{"compound": "amorphous Hf36Y31Nb23Si10 oxide", "method": "ML-r²SCAN with HSE06's shift", "remark": "a learned potential made the glass; this method failed a lab check", "predicted E_Tauc [eV]": 4.55}
{"compound": "glassy Sb-Se-Te-In (28 at.% Se, 16 at.% Te and 7 at.% In, balance Sb)", "method": "ML-r²SCAN with HSE06's shift", "remark": "a learned potential made the glass; this method failed a lab check", "predicted E_Tauc [eV]": 0.51}
{"compound": "amorphous Ti46Hf44Si10 oxide", "method": "ML-r²SCAN with HSE06's shift", "remark": "a learned potential made the glass; this method failed a lab check", "predicted E_Tauc [eV]": 4.24}
{"compound": "glassy Te-Si-Se (6 at.% Si and 4 at.% Se, balance Te)", "method": "ML-r²SCAN with HSE06's shift", "remark": "a learned potential made the glass; this method failed a lab check", "predicted E_Tauc [eV]": 0.55}